Estimated by a model fitted to DFT

{"compound": "Fe4N (100)/Ir (111) junction", "method": "ML-predicted r2SCAN+rVV10", "work of separation [J/m²]": 5.78}
{"compound": "MoSi2 (001)/LiZnN (100) junction", "method": "ML-predicted r2SCAN+rVV10", "remark": "this method failed a lab check: work of separation", "work of separation [J/m²]": 1.64}
{"compound": "Ta (110)/YSi (010) junction", "method": "ML-predicted r2SCAN+rVV10", "work of separation [J/m²]": 2.53}
{"compound": "I-4 Ti3Ge(101) on Cmcm Hf3AlN(001)", "method": "ML-predicted r2SCAN+rVV10", "work of separation [J/m²]": 3.63}
{"compound": "TiH2 (101)/LaRu2 (111) junction", "method": "ML-predicted r2SCAN+rVV10", "work of separation [J/m²]": 1.96}
{"compound": "monoclinic MoO2 (100)/TiAl3 (101) junction", "method": "ML-predicted r2SCAN+rVV10", "work of separation [J/m²]": 2.74}
{"compound": "Mg (0001)/Nb3Ge (100) junction", "method": "ML-predicted r2SCAN+rVV10", "work of separation [J/m²]": 2.11}
{"compound": "Li(110) on Ti-ended Ti2SC(0001) (211 MAX structure)", "method": "ML-predicted r2SCAN+rVV10", "remark": "this method has passed no lab check, and failed one on pairs that react", "work of separation [J/m²]": 2.15}
{"compound": "PbF2 (111)/Mg2NF (101) junction", "method": "ML-predicted r2SCAN+rVV10", "work of separation [J/m²]": 0.97}
{"compound": "Ti6O (0001)/CuPN2 (100) junction", "method": "ML-predicted r2SCAN+rVV10", "remark": "this method failed a lab check: work of separation", "work of separation [J/m²]": 4.19}
{"compound": "Pm-3m KZnF3(110) on I-42d CuInSe2(110)", "method": "ML-predicted r2SCAN+rVV10", "work of separation [J/m²]": 0.68}
{"compound": "Pm-3m VIr3(111) on P2/c InNbO4(010)", "method": "ML-predicted r2SCAN+rVV10", "remark": "this method failed a lab check: work of separation", "work of separation [J/m²]": 1.93}
{"compound": "P63/mmc La(0001) on Fm-3m BaO(100)", "method": "ML-predicted r2SCAN+rVV10", "remark": "this method failed a lab check: work of separation", "work of separation [J/m²]": 0.91}
{"compound": "ZnF2 (100)/KH (110) junction", "method": "ML-predicted r2SCAN+rVV10", "work of separation [J/m²]": 0.6}
{"compound": "tetragonal YSi2 (103)/AlP (110) junction", "method": "ML-predicted r2SCAN+rVV10", "remark": "this method failed a lab check: work of separation", "work of separation [J/m²]": 0.95}
{"compound": "Ti (10-10)/Li2PdO2 (001) junction", "method": "ML-predicted r2SCAN+rVV10", "remark": "this method failed a lab check: work of separation", "work of separation [J/m²]": 4.56}
{"compound": "Immm Li2PdO2(001) on Pnma SrH2(011)", "method": "ML-predicted r2SCAN+rVV10", "work of separation [J/m²]": 0.88}
{"compound": "P6/mmm LaGa2(0001) on Pm-3m CsBr(110)", "method": "ML-predicted r2SCAN+rVV10", "remark": "this method failed a lab check: work of separation", "work of separation [J/m²]": 0.46}
{"compound": "Ir (111) on top of PbF2 (111)", "method": "ML-predicted r2SCAN+rVV10", "remark": "this method failed a lab check: a work of adhesion's change between two substrates", "work of separation [J/m²]": 0.86}
{"compound": "Rh(111) on Ga2O3(0001) (corundum structure)", "method": "ML-predicted r2SCAN+rVV10", "remark": "this method failed a lab check: a work of adhesion's change between two substrates", "work of separation [J/m²]": 1.49}
{"compound": "W2B (101)/Ca (100) junction", "method": "ML-predicted r2SCAN+rVV10", "work of separation [J/m²]": 2.28}
{"compound": "Lu (10-10)/PaAs (100) junction", "method": "ML-predicted r2SCAN+rVV10", "work of separation [J/m²]": 2.36}
{"compound": "Sr (111) on top of MoSi2 (001)", "method": "ML-predicted r2SCAN+rVV10", "remark": "this method has passed no lab check, and failed one on pairs that react", "work of separation [J/m²]": 2.23}
{"compound": "Cu (100)/Fe3Al (111) junction", "method": "ML-predicted r2SCAN+rVV10", "work of separation [J/m²]": 3.07}